Crystal; Symmetry; Case; Functional; Remark; Result
CaMnFe₄O₈; R3m, rhombohedral; -; ML-r2SCAN+U; -; incompressibility 161 GPa
WPd₂Cu; I4̄m2, tetragonal; -; ML-DFT (r2SCAN); -; formation enthalpy 0.03 eV per atom
Sr₂RhPt₃Ge₄; P4̄m2, tetragonal; -; ML-DFT (r2SCAN); -; formation enthalpy -0.84 eV per atom
Ba₃HfF₁₀; Cmcm, orthorhombic; Al_Hf, under the most favorable growth conditions for the defect; ML-r2SCAN with HSE06 band edges; further charges may be stable; formation energy with the Fermi level at midgap 0.04 eV
Ba3ZrF10; Cmcm; interstitial Zr, in the growth that favours it most; ML-r2SCAN with HSE06 band edges; further charges may be stable; formation energy with the Fermi level at midgap -2.72 eV
rhodium ditelluride/monolayer lead iodide; -; -; ML-r2SCAN+rVV10 with HSE06 band edges; this method failed a lab check; barrier height ΦBn 0.78 eV
Ag₃SbO₃; P2₁/c, monoclinic; -; ML-hybrid DFT (HSE06); -; ion-clamped dielectric constant 5.53
amorphous Sb37Si26S37; -; -; ML-r2SCAN+D3; a learned potential made the glass; predicted gap without tail states 1.50 eV